Estimated by a model fitted to DFT

With ML-hybrid DFT (HSE06), we obtain for Si migration by the vacancy mechanism in ZnTe (space group F-43m) (zinc-blende, on Zn's site, paired with a vacancy of Zn, charge 0) a migration barrier of 1.84 eV.

With estimated hybrid DFT (HSE06), we obtain for Si_i migration in zinc-blende ZnSe (singly positive) a migration barrier of 0.78 eV.

With ML-predicted DFT (r2SCAN), we obtain for Te_i migration in polar orthorhombic hafnium dioxide (net charge +6) a migration barrier of 2.79 eV.

With ML-estimated DFT (r2SCAN), we obtain for La migration by the vacancy mechanism in Sc2O3 (space group Ia-3) (bixbyite, on Sc's site, paired with a vacancy of Sc, charge -3) a migration barrier of 2.97 eV.

Calculations on W_i migration in tetragonal stannous oxide (singly positive) with ML-DFT (r2SCAN) yield a migration barrier of 1.16 eV.

Calculations on Ga migration by the vacancy mechanism in Rh (space group Fm-3m) (fcc, on Rh's site, paired with a vacancy of Rh) with estimated DFT (r2SCAN) yield a migration barrier of 1.69 eV.

Calculations on C_i migration in bixbyite indium sesquioxide (net charge +4) with ML-estimated DFT (r2SCAN) yield a migration barrier of 1.77 eV.

With ML-DFT (r2SCAN), we obtain for migration of the N_O–Vac_O pair in monoclinic zirconium oxide (triply positive) a migration barrier of 1.89 eV.

With ML-predicted hybrid DFT (HSE06), we obtain for Y migration by the interstitial mechanism in BAs (space group F-43m) (zinc-blende, charge +1) a migration barrier of 2.53 eV.

With estimated DFT (r2SCAN), we obtain for migration of the Cd_Ta–Vac_Ta pair in WC-type tantalum mononitride a migration barrier of 3.26 eV.

Calculations on P_i migration in 3C-silicon carbide (net charge 0) with ML-estimated hybrid DFT (HSE06) yield a migration barrier of 1.59 eV.

Calculations on interstitial vanadium diffusion in ordered zinc-blende Si0.5Ge0.5 (net charge 0) with ML-estimated DFT (r2SCAN) yield a migration barrier of 1.39 eV.

Calculations on Fe migration by the interstitial mechanism in ZnO (space group P63mc) (wurtzite, charge +3) with estimated DFT (r2SCAN) yield a migration barrier of 0.92 eV.

Calculations on La migration by the vacancy mechanism in GaSb (space group F-43m) (zinc-blende, on Ga's site, paired with a vacancy of Ga, charge -3) with surrogate DFT (r2SCAN) yield a migration barrier of 2.16 eV.

With ML-predicted DFT (r2SCAN), we obtain for migration of the As_Co–Vac_Co pair in hcp cobalt a migration barrier of 0.79 eV.

With surrogate hybrid DFT (HSE06), we obtain for Si_i migration in rhombohedral lanthanum aluminum oxide (doubly positive) a migration barrier of 1.73 eV.